Estimated by a model fitted to DFT

According to surrogate HSE06, a complex of carbon on the nitrogen site and substitutional selenium on the nitrogen sublattice in 2H-AlN (remark: shallow levels aren't counted) has a (+2/+1) level measured from the valence band maximum of 0.75 eV. At the ML-predicted HSE06 level, Fe on the Hf sublattice and a single Lu atom replacing Hf side by side in ferroelectric orthorhombic HfO2 shows a Fermi-level-dependent binding energy at mid-gap of -0.09 eV. At the ML-estimated HSE06 level, an Ag_C substitution next to Be at a Si site in 4H-SiC (space group P63mc) shows a stabilization energy of the pair in Ag_C(-1) + Be_Si(-2) → Ag_C–Be_Si(-3) of 0.41 eV. According to estimated HSE06, W migration by the vacancy mechanism in GaN (space group P63mc) (wurtzite, on Ga's site, paired with a vacancy of Ga, charge 0) has an energy barrier for diffusion (excluding formation) of 2.96 eV. At the ML-estimated HSE06 level, the nearest-neighbour configuration of interstitial Ni and the Te_As substitutional defect in In0.5Ga0.5As, with In and Ga in alternate (001) planes (the real alloy is mostly random) shows a stabilization energy of the pair in Te_As(+1) + Ni_i(0) → Te_As–Ni_i(+1) of 0.07 eV. According to ML-predicted HSE06, the Re_W-Se_i pair in 2H-WSe2 has an association energy for Re_W(-1) + Se_i(0) → Re_W–Se_i(-1) of 0.29 eV. At the surrogate HSE06 level, a complex of Cl substituting for O and a Fe_Al substitution in alpha-Al2O3 (space group R-3c) shows a binding energy (positive if they attract) (Cl_O(-1) + Fe_Al(-1) → Cl_O–Fe_Al(-2)) of 1.78 eV. According to ML-estimated HSE06, substitutional Mg on the Zr site adjacent to Ba substituting for Zr in monoclinic ZrO2 (space group P21/c) has a Fermi-level-dependent binding energy at the conduction band's bottom of -0.26 eV. At the estimated HSE06 level, C on the N sublattice with a single Cd atom replacing B as its nearest neighbour in zinc-blende BN shows a binding energy of the 0 complex of 1.47 eV. At the ML-predicted HSE06 level, the Mg_Ga-V_Ga complex in 3C-GaP (remark: shallow levels aren't counted) shows a 0/-1 thermodynamic level (from VBM) of 0.76 eV. According to ML-estimated HSE06, In at a site normally held by Hf and the P_Hf substitutional defect side by side in HfZrO4 (space group Pc) (an ordered alloy) (remark: shallow levels aren't counted) has a ε(-4/-5) referenced to the valence band edge of 5.55 eV. At the ML-HSE06 level, the first-neighbour pair formed by N substituting for F and interstitial N in CaF2 (space group Fm-3m) shows a binding energy of the +2 complex of 2.06 eV. At the ML-predicted HSE06 level, a nearest-neighbor pair of the indium vacancy and gallium substituting for indium in bixbyite In2O3 (remark: shallow levels aren't counted) shows a CBM-referenced depth of ε(+1/0) of 1.66 eV. According to ML-predicted HSE06, the nearest-neighbour pair of the I-on-O substitution and substitutional Sb on the Ge site in rutile GeO2 has a binding energy of the complex formed via I_O(+1) + Sb_Ge(+1) + 2 e⁻ → I_O–Sb_Ge(0) of -0.59 eV. According to surrogate HSE06, P in place of one Si atom beside a Nb_Si substitution in alpha-quartz SiO2 (space group P3221) has a defect-pair binding energy for Nb_Si(0) + P_Si(+1) → Nb_Si–P_Si(+1) of 0.5 eV. According to surrogate HSE06, Mn at an interstitial site as a nearest neighbour of the O-on-Te substitution in ZnTe (space group F-43m) (remark: shallow levels aren't counted) has a E(0/-1) − E_VBM of 2.1 eV. At the surrogate HSE06 level, Na on Ga's site next to Ta on Ga's site in crystalline InGaZnO4, with Ga and Zn ordered in rows (remark: shallow levels aren't counted) shows a transition level above valence band (+2/+1) of 0.1 eV. According to ML-estimated HSE06, a nearest-neighbor pair of a Mn_i interstitial and Sb on the Si site in diamond cubic Si (space group Fd-3m) has a neutral complex dissociation energy of 0.2 eV. According to estimated HSE06, the Fe_Ti-Hf_Sr complex in tetragonal SrTiO3 has a reaction energy gain for Fe_Ti(-1) + Hf_Sr(+2) → Fe_Ti–Hf_Sr(+1) of 0.11 eV. According to ML-predicted HSE06, Mn on Sn's site next to interstitial vanadium (V, which isn't a vacancy) in rutile SnO2 (space group P42/mnm) has a pairing energy (isolated defects minus complex) for (Mn_Sn–vanadiumᵢ)⁺¹ formed from Mn_Sn⁰ + vanadiumᵢ⁺¹ of 1.56 eV. At the ML-predicted HSE06 level, Sb_Ti–V_Ti pair, q = -3 in TiO2 (anatase) shows an activation energy for migration of 2.71 eV. At the estimated HSE06 level, aluminum at a silicon site beside an aluminum atom occupying a silicon site in beta-Si3N4 (remark: shallow levels aren't counted) shows a CBM-referenced depth of ε(0/-1) of 5.11 eV. According to surrogate HSE06, Li on Mo's site next to N on S's site in 2H-MoS2 (space group P63/mmc) has a binding energy associated with Li_Mo(0) + N_S(0) → Li_Mo–N_S(0) of 0.74 eV. According to estimated HSE06, substitutional Hf on the Ga site immediately neighbouring a single Cl interstitial in β-Ga2O3 (remark: shallow levels aren't counted) has an energy of the +1/0 transition below the conduction band bottom of 1.2 eV. According to ML-estimated HSE06, La replacing a Mg atom beside C substituting for O in MgO (space group Fm-3m) (remark: shallow levels aren't counted) has a +5/+3 charge-state transition energy above the VBM of 1.19 eV. According to ML-predicted HSE06, the nearest-neighbour configuration of an interstitial Li atom and one Li atom in an interstitial position in C (space group Fd-3m) has a binding energy in the neutral charge state of 3.14 eV. According to ML-r2SCAN, Sn_int(0) in zircon, ZrSiO4 has a rate-limiting migration barrier of 0.43 eV. According to ML-predicted r2SCAN, C migration by the interstitial mechanism in Si2N2O (space group Cmc21) (orthorhombic, charge +2) has an activation energy for migration of 1.38 eV. At the ML-predicted HSE06 level, Ni hopping via vacancies in GaSb (space group F-43m) (zinc-blende, on Ga's site, paired with a vacancy of Ga, charge 0) shows a migration barrier of 1.46 eV. According to ML-predicted r2SCAN, Ta(i) in charge state +2 in GaAs (space group F-43m) (zinc-blende) has a hopping barrier for long-range diffusion of 1.9 eV. According to ML-estimated HSE06, Sc on the Be site paired with a Be vacancy carrying total charge -1 in wurtzite BeO has an activation energy for migration of 2.26 eV. At the ML-predicted HSE06 level, La substituting for Cu directly beside one Fe atom in place of a host Cu atom in Cu2O (space group Pn-3m) (remark: shallow levels aren't counted) shows a transition level for +2/+1 relative to the VBM of 0.96 eV.